Sc2CuAg3 (P4mm), Cu and Ag on each other's sites, charge: 0
functional: ML-DFT-r2SCAN
energy to exchange two nearby atoms: 0.10 eV

La3Ni2Pt13 (P6/mmm), Pt–Ni exchange defect, charge: 0
functional: ML-DFT-r2SCAN
energy to exchange two nearby atoms: 0.44 eV

Pd2ZrZn (P42/nmc), Zn and Pd on each other's sites, charge: 0
functional: ML-DFT-r2SCAN
energy to exchange two nearby atoms: 0.58 eV

TiGa (P4/nmm), Ga–Ti exchange defect, charge: 0
functional: ML-DFT-r2SCAN
energy to exchange two nearby atoms: 2.06 eV

calcium triphosphide (R-3m), P–Ca exchange defect, charge: 0
functional: ML-DFT-r2SCAN
energy to exchange two nearby atoms: 3.21 eV

ZnGa (Pm-3m), Ga and Zn on each other's sites, charge: 0
functional: ML-DFT-r2SCAN
energy to exchange two nearby atoms: 0.18 eV

ScCrS3 (P6322), Cr and S on each other's sites, charge: 0
functional: ML-DFT-r2SCAN
energy to exchange two nearby atoms: 7.15 eV

barium zirconium oxide (Pnma), Zr–Ba exchange defect, charge: 0
functional: ML-DFT-r2SCAN
energy to exchange two nearby atoms: 4.74 eV

CuZnCr4S8 (F-43m), Cr–S exchange defect, charge: 0
functional: ML-r2SCAN+rVV10
energy to exchange two nearby atoms: 5.54 eV

AlGe (Cm), Al–Ge exchange defect, charge: 0
functional: ML-DFT-r2SCAN
energy to exchange two nearby atoms: 0.90 eV

Cu2CdIn2Se5 (Cm), Se–Cd exchange defect, charge: 0
functional: ML-r2SCAN+rVV10
energy to exchange two nearby atoms: 2.67 eV

ZrRu2O7 (Cmmm), O and Ru on each other's sites, charge: 0
functional: ML-DFT-r2SCAN
energy to exchange two nearby atoms: 5.54 eV

C3W (Fm-3m), C–W exchange defect, charge: 0
functional: ML-DFT-r2SCAN
energy to exchange two nearby atoms: 5.78 eV

SrAuSnF7 (Ima2), F–Sr exchange defect, charge: 0
functional: ML-r2SCAN+rVV10
energy to exchange two nearby atoms: 3.70 eV

Hf5CoSb3 (P63/mcm), Co and Sb on each other's sites, charge: 0
functional: ML-DFT-r2SCAN
energy to exchange two nearby atoms: 2.00 eV

ordered CaHf0.5Zr0.5O3 (P42/n), Zr–Ca exchange defect, charge: 0
functional: ML-DFT-r2SCAN
energy to exchange two nearby atoms: 1.27 eV

Ba3Al2P4 (C2/c), Al and Ba on each other's sites, charge: 0
functional: ML-r2SCAN+rVV10
energy to exchange two nearby atoms: 3.49 eV

CaCN2 (R-3m), C and N on each other's sites, charge: 0
functional: ML-DFT-r2SCAN
energy to exchange two nearby atoms: 3.04 eV

Ac3Al2RhO9 (P-3m1), Al–Rh exchange defect, charge: 0
functional: ML-DFT-r2SCAN
energy to exchange two nearby atoms: 0.28 eV

LiVOsGe (F-43m), Os–Ge exchange defect, charge: 0
functional: ML-DFT-r2SCAN
energy to exchange two nearby atoms: 2.34 eV

La2CoIn (P4/mmm), La–Co exchange defect, charge: 0
functional: ML-DFT-r2SCAN
energy to exchange two nearby atoms: 2.33 eV

Zr6Sc2Al2C5 (P63/mmc), Al–Zr exchange defect, charge: 0
functional: ML-DFT-r2SCAN
energy to exchange two nearby atoms: 2.88 eV

beta-bismuth tetratitanate, Bi–Ti exchange defect, charge: 0
functional: ML-DFT-r2SCAN
energy to exchange two nearby atoms: 2.60 eV

BaCaSi (Pnma), Ca–Ba exchange defect, charge: 0
functional: ML-DFT-r2SCAN
energy to exchange two nearby atoms: 0.39 eV